Estimates, from a fitted model

# ML-estimated Debye temperature [kelvin]; ML-estimated modulus of compression [GPa]; ML-estimated thermal conductivity κ [W/(cm K)]; ML-estimated point of fusion [kelvin]; ML-estimated atomic volume [Å³ per atom]
Li2Ge3As3 is 300 45.0 0.039 971 20.5
YMg1.96Sn0.04Cu9 is 320 103 0.49 1183 14.43
Au4TaTl is 160 146 0.11 1251 18.00
Hf2.61Si1.39 is 360 146 0.32 2804 18.51
Fe2Rh is 370 171 0.58 1688 13.03
Rb3C2H3 is 180 12.9 0.019 636 22.2
Be13Er is 890 120 0.52 1899 9.48
CeRhIn4.6Sn0.4 is 220 80 0.26 1302 23.2
YTi5Ge2 is 410 108 0.065 1939 17.97
YNi3B9 is 770 215 0.29 2013 8.71
Zn3Si2Te6 is 180 31.6 0.021 988 29.1
YCu3O2 is 310 113 0.08 1536 13.33
Tb3Fe4Si4 is 390 117 0.045 1684 16.58
MnGeP is 450 95 0.069 1102 15.23
Pr0.95Ho0.05Sb12Ru4 is 260 99 0.022 1411 23.4
cubic HfWF (space group Im-3m) is 290 181 0.09 2171 15.41
Sr6P2O11 is 410 91 0.019 2065 14.18
triclinic RbH2Cl3O9 (space group P1) is 230 14.9 0.011 372 14.59
BaY2NiSe5 is 230 54 0.010 1641 25.0
trigonal BaEuCu2S2O2 (space group P3221) is 280 77 0.016 1369 17.74
La0.8Y1.2Ru1.67Cd is 210 79 0.12 1291 22.7
CeMnC2 is 430 149 0.074 1964 12.94
CaPdIn4 is 220 63 0.38 962 23.1
GdNbB4 is 720 215 0.39 2750 10.72
NdSn2Ir is 220 104 0.14 1741 22.8
Hf0.85Ta0.15 is 200 108 0.18 2142 21.7
RhP is 410 192 0.15 1508 13.83
Sb0.96P0.04 is 210 40.2 0.12 770 29.9
Nd3FeGe2 is 240 70 0.015 1496 24.2
Dy3Mn is 180 47.8 0.016 1250 26.7
MnSnNi is 310 90 0.25 1260 17.33
NdSbPb is 190 59 0.10 1499 29.2